## Ba2RaMg6S9 (space group C2221), Ra on Mg's site, in the growth that favours it most
ML-r2SCAN with HSE06 band edges results
remark: further charges may be stable
formation energy ΔE_f with the Fermi level at the center of the bandgap: 1.54 eV